Estimated by a model fitted to DFT

## BaMoO₃(111) (Pm3̄m) covered by TaN(101̄0) (P6̄2m)
ML-estimated r²SCAN+rVV10 results
work of separation per unit area: 4.53 J/m2

## NbN(101̄0) (P6̄m2) covered by Ta₂Si(101) (I4/mcm)
ML-estimated r²SCAN+rVV10 results
work of separation per unit area: 3.65 J/m2

## LaInO₃(001) (orthorhombic perovskite type)/Al₃Sc(111) interface
ML-estimated r²SCAN+rVV10 results
remark: this method failed a lab check: a work of adhesion's change between two substrates
interface separation energy: 2.16 J/m2

## Ag(111) on MoSi2(110) (molybdenum disilicide structure)
ML-estimated r²SCAN+rVV10 results
remark: this method has passed no lab check, and failed one on pairs that react
interface separation energy: 2.23 J/m2

## MoSi₂(110) (molybdenum disilicide type)/CuPd(110) interface
ML-estimated r²SCAN+rVV10 results
remark: this method has passed no lab check, and failed one on pairs that react
interface separation energy: 3.83 J/m2

## C2/m Ta2Te3(20-1) on Pnna GeAsSe(001)
ML-estimated r²SCAN+rVV10 results
remark: this method failed a lab check: work of separation
work of separation per unit area: 0.25 J/m2

## YAg(111) (Pm3̄m) covered by Nb₅N₆(0001) (P6₃/mcm)
ML-estimated r²SCAN+rVV10 results
work of separation per unit area: 3.3 J/m2

## P63/mmc V2AlC(10-10) on P63/mmc PdTe(10-10)
ML-estimated r²SCAN+rVV10 results
work of separation per unit area: 1.4 J/m2

## InTaO₄(010) (wolframite type)/Ir(111) interface
ML-estimated r²SCAN+rVV10 results
remark: this method failed a lab check: a work of adhesion's change between two substrates
interface separation energy: 1.6 J/m2

## Pm-3m ErMg(111) on P-3m1 La2O3(0001)
ML-estimated r²SCAN+rVV10 results
remark: this method failed a lab check: work of separation
work of separation per unit area: 1.52 J/m2

## Ni₃P(100) (I4̄) covered by ScSe(100) (Fm3̄m)
ML-estimated r²SCAN+rVV10 results
work of separation per unit area: 2.31 J/m2

## YbSi₂(101̄1) (P6/mmm) covered by Mg(0001) (P6₃/mmc)
ML-estimated r²SCAN+rVV10 results
work of separation per unit area: 1.27 J/m2

## CsAgO(101) (I4/m) covered by YCu₅(101̄0) (P6/mmm)
ML-estimated r²SCAN+rVV10 results
remark: this method failed a lab check: work of separation
work of separation per unit area: 0.93 J/m2

## Rh(100) (Fm3̄m) covered by ScB₁₂(100) (Fm3̄m)
ML-estimated r²SCAN+rVV10 results
work of separation per unit area: 5.31 J/m2

## Cd₂GeAs₄(100) (Pnma) covered by TiRu(111) (Pm3̄m)
ML-estimated r²SCAN+rVV10 results
remark: this method failed a lab check: work of separation
work of separation per unit area: 3.13 J/m2

## MgAg(110) (Pm3̄m) covered by Ta₂C(101̄0) (P3̄m1)
ML-estimated r²SCAN+rVV10 results
work of separation per unit area: 3.05 J/m2

## Pbam Y4C5(010) on P-1 CaGe2O5(010)
ML-estimated r²SCAN+rVV10 results
remark: this method failed a lab check: work of separation
work of separation per unit area: 1.62 J/m2

## Ba₃TiS₅(001) (I4/mcm) covered by V₈N(110) (P4₂/mnm)
ML-estimated r²SCAN+rVV10 results
remark: this method failed a lab check: work of separation
work of separation per unit area: 1.53 J/m2

## Cmcm ZrGe2(001) on P63/m Si3N4(10-10)
ML-estimated r²SCAN+rVV10 results
remark: this method failed a lab check: work of separation
work of separation per unit area: 2.24 J/m2

## Nb₂Se₃(101̄) (P2₁/m) covered by Mo₃Ga(110) (Pm3̄n)
ML-estimated r²SCAN+rVV10 results
work of separation per unit area: 2.3 J/m2

## YPt₃(100) (Pm3̄m) covered by NbP(001) (I4₁md)
ML-estimated r²SCAN+rVV10 results
work of separation per unit area: 5.07 J/m2

## Zr₃AlN(021) (Cmcm) covered by LuIr₂(111) (Fd3̄m)
ML-estimated r²SCAN+rVV10 results
work of separation per unit area: 4.92 J/m2

## KAuO₂(001) (Pmmm) covered by CaAg(111) (Cmcm)
ML-estimated r²SCAN+rVV10 results
remark: this method failed a lab check: work of separation
work of separation per unit area: 0.23 J/m2

## HfO₂(210) (polar orthorhombic hafnia structure)/Ga(010) interface
ML-estimated r²SCAN+rVV10 results
remark: this method failed a lab check: a work of adhesion's change between two substrates
interface separation energy: 0.93 J/m2